These calculated values have been blurred a little, so none is exact.

The approximate PBE0 binding energy (positive if they attract) (Zr_Hf(0) + Cu_i(+3) → Zr_Hf–Cu_i(+3)) for the Cu_i–Zr_Hf center in baddeleyite-type hafnium oxide is 0.09 eV.
The value we adopt for the approximate HSE binding energy (positive if they attract) (La_Hf(-1) + Mg_Hf(+1) → La_Hf–Mg_Hf(0)) of the Mg_Hf–La_Hf center in monoclinic ordered Hf0.5Zr0.5O2 (Pc, chemically ordered alloy) (remark: the host may rearrange around Mg_Hf(+1); a lower state of Mg_Hf(+1) may be missing) is 1.4 eV.
Question: For Al on Si's site next to F on O's site in alpha-quartz SiO2 (P3221), what is the binding energy (positive if they attract) (Al_Si(-1) + F_O(-1) → Al_Si–F_O(-2)) in approximate HSE? Answer: -0.9 eV.
Going by approximate HSE, the binding energy (positive if they attract) (Fermi level at mid-gap) for the As_Si–Al_Si center in quartz (silica) (P3_221) should be 1.3 eV.
The approximate r²SCAN binding energy (positive if they attract) (Y_Ca(-1) + Y_Ca(+1) → Y_Ca–Y_Ca(0)) for the Y_Ca–Y_Ca center in α-calcium fluoride (remark: the host may rearrange around Y_Ca–Y_Ca(0); the host may rearrange around Y_Ca(-1)) is 1.2 eV.
Note that the approximate r²SCAN binding energy (positive if they attract) (N_O(0) + Cu_i(+2) → N_O–Cu_i(+2)) for the Cu_i–N_O center in alpha-alumina (R-3c) is about 1.3 eV.
Here the binding energy (positive if they attract) (Ca_Al(+1) + Cl_O(+1) → Ca_Al–Cl_O(+2)) for the Cl_O–Ca_Al center in α-alumina (R-3c) is given by approximate HSE as about 0.5 eV.
In approximate HSE, the binding energy (positive if they attract) (Zn_Al(-1) + v_Al(-2) → Zn_Al–v_Al(-3)) associated with the V_Al–Zn_Al center in alpha-alumina (R-3c) (remark: Zn_Al–v_Al can rearrange into a lower defect; v_Al can rearrange into a lower defect) is -0.67 eV.
The approximate r²SCAN number for the binding energy (positive if they attract) (Se_As(+1) + H_i(+1) → Se_As–H_i(+2)) of the H_i–Se_As center in gallium arsenide is about -0.26 eV.
Here the binding energy (positive if they attract) (Be_Ga(-1) + Sn_Ga(+1) → Be_Ga–Sn_Ga(0)) for the Sn_Ga–Be_Ga center in β-gallium oxide (C2/m) is given by approximate PBE0 as 0.2 eV.
